Approximate values: calculated results with some random noise added.

If you need the Schottky barrier Φ_n for Ni4B3 on diamond(001) (remark: this method failed its lab check), approximate r2SCAN with HSE06 band edges gives 3.69 eV.
For Cl migration by the interstitial mechanism in C (Fd-3m, diamond-cubic, charge +1), the E_m (3D) at the approximate DFT-HSE06 level of theory is 1.0 eV.
If approximate HSE06 + spin-orbit coupling is used for GaAs/In0.25Al0.125Ga0.625As0.5P0.5 on GaAs(001), the resulting valence band offset ΔE_v (positive if lower in In₀.₂₅Al₀.₁₂₅Ga₀.₆₂₅As₀.₅P₀.₅) is 0.29 eV.
According to approximate r2SCAN with HSE06 band edges, the Schottky barrier Φ_p for ZrGe2 on Ge(001) equals about 0.60 eV.
Checked the approximate DFT-HSE06 segregation energy from bulk Ge for Na as an interstitial at the interface of Ge on Si0.25Ge0.75(001) (1.59×10¹⁴ per cm²) (remark: the alloy is an ordered stand-in) and got about 0.0 eV.
Applied to a cubic SiC₂N₄ (111)/hexagonal Sc₂O₂S (0001) stack, approximate r2SCAN+rVV10 with HSE06 band edges gives the valence band offset ΔE_v (positive if lower in Sc₂O₂S) as about -0.92 eV.
The entry for Mg on Zn's site next to a vacancy of In in InGaZnO4 (P2/m, an ordered alloy) (remark: Mg_Zn–v_In(-2) can rearrange into a lower defect; Mg_Zn–v_In can rearrange into a lower defect) records the approximate PBE0 metastable transition level ε(−1/−2) measured from the VBM as about 1.78 eV.
The approximate DFT-HSE06 prediction for the transition level ε(0/−1) measured down from the CBM of Al_In–N_O in bixbyite indium oxide is -0.16 eV.
For Cd_Ga–O_P in zinc blende gallium phosphide (F4̄3m), we find the approximate DFT-HSE06 pairing energy (isolated defects minus complex) for neutral defects to be 2.24 eV.
The approximate DFT-r2SCAN functional places the E_m (3D) for As diffusing interstitially in zinc blende gallium phosphide (q = -1) at about 0.99 eV.
